Estimated by a model fitted to DFT

## Ge [Fd-3m], interstitial Mn atoms [+1], diamond-cubic
ML-estimated r2SCAN results
migration barrier: 0.34 eV

## cuprite Cu2O, diffusion of interstitial vanadium, net charge 0
ML-DFT-HSE06 results
migration barrier: 0.73 eV

## Y3Al5O12, B interstitial with charge +1, garnet
surrogate r2SCAN results
migration barrier: 1.25 eV

## TaN, Ca on Ta moving with a neighbouring V_Ta, WC-type
ML-estimated r2SCAN results
migration energy: 3.79 eV

## TiO2 [P42/mnm], +1 state of vacancy-mediated I_O (V_O partner), rutile
estimated HSE06 results
kinetic barrier to long-range diffusion: 2.78 eV

## HfO2, vacancy-assisted As on O sites (with V_O), q = +3, polar orthorhombic
ML-predicted r2SCAN results
diffusion barrier: 2.1 eV

## Al2O3 [R-3c], iodine migration by the vacancy mechanism, corundum, on O's site, paired with a vacancy of O, charge +1
surrogate r2SCAN results
migration enthalpy: 4.82 eV

## SiO2, Fe_i with charge 0, α-quartz
estimated r2SCAN results
kinetic barrier to long-range diffusion: 0.38 eV

## BAs [No. 216], interstitial vanadium diffusion, zinc-blende, 1+ charge state
ML-HSE06 results
migration barrier: 2.5 eV

## monoclinic ZrO2, vacancy-mediated Se_O (V_O partner) carrying total charge 0
ML-estimated r2SCAN results
activation energy for migration: 2.84 eV

## rock-salt TaC [Fm-3m], vacancy-mediated vanadium diffusion on the tantalum sublattice
ML-DFT-r2SCAN results
migration barrier: 4.79 eV

## CdTe, 0 state of interstitial C atoms, zinc-blende
surrogate r2SCAN results
activation energy for migration: 0.67 eV

## zinc-blende GaP, Cu_Ga–V_Ga pair in the -5 charge state
ML-estimated HSE06 results
rate-limiting migration barrier: 2.01 eV

## 4H-SiC, Co interstitial [0]
estimated r2SCAN results
migration energy: 1.55 eV

## GaAs [F-43m], chromium migration by the interstitial mechanism, zinc-blende, charge +3
ML-r2SCAN results
kinetic barrier to long-range diffusion: 1.28 eV

## ZnS [F-43m], vacancy-mediated Ge diffusion, zinc-blende, on Zn's site, paired with a vacancy of Zn, charge -2
ML-predicted HSE06 results
long-range migration barrier: 1.68 eV

## ZnO [P63mc], interstitial Sn diffusion, wurtzite, charge 0
ML-r2SCAN results
activation energy for migration: 0.97 eV

## SiGe, interstitially diffusing I, q = -1, ordered zinc-blende
ML-r2SCAN results
kinetic barrier to long-range diffusion: 1.29 eV

## CaF2 [Fm-3m], vacancy-mediated Ta diffusion, fluorite-type, on Ca's site, paired with a vacancy of Ca, charge -1
surrogate r2SCAN results
rate-limiting migration barrier: 2.7 eV

## ZrSiO4, interstitially diffusing Br in charge state +3, zircon-type
surrogate r2SCAN results
diffusion barrier: 0.92 eV

## W, Mn_W bound to a nearest-neighbour W vacancy, bcc
ML-predicted r2SCAN results
diffusion barrier: 1.96 eV

## Ga2O3 [C2/m], platinum migration by the interstitial mechanism, β-phase, charge +4
ML-estimated HSE06 results
migration enthalpy: 1.77 eV

## BN, interstitial Cr with charge +3, hexagonal
surrogate r2SCAN results
migration barrier: 0.92 eV

## GeO2 [P3121], +1 state of mobile interstitial Pd, α-quartz
ML-estimated HSE06 results
rate-limiting migration barrier: 0.35 eV

## ZnSe, 0 state of Ge atom at an interstitial site, zinc-blende
ML-estimated r2SCAN results
hopping barrier for long-range diffusion: 0.66 eV

## InP [F-43m], C(P) diffusing via V(P) in the 0 charge state, zinc-blende
ML-HSE06 results
diffusion barrier: 2.19 eV

## WS2, +3 state of diffusing La interstitials, bulk 2H
surrogate HSE06 results
energy barrier for diffusion (excluding formation): 1.46 eV

## Si2N2O [Cmc21], Mn migration by the interstitial mechanism, orthorhombic, charge 0
ML-predicted r2SCAN results
long-range migration barrier: 0.45 eV

## YF3 [Pnma], interstitial As diffusion, orthorhombic, charge -1
surrogate HSE06 results
rate-limiting migration barrier: 0.62 eV

## MoS2, O(i), q = 0, bulk 2H
estimated HSE06 results
energy barrier for diffusion (excluding formation): 1.47 eV

## YOF [R-3m], migration of interstitial Pt, rhombohedral, charge +1
ML-predicted r2SCAN results
migration barrier: 1.29 eV

## TiN [Fm-3m], Sr hopping via vacancies, rock-salt, on N's site, paired with a vacancy of N
ML-predicted r2SCAN results
migration enthalpy: 3.39 eV